{"formula": "MoTi", "sg": "Pmmn, no. 59", "xc": "ML-r²SCAN+rVV10", "shear modulus [GPa]": 60}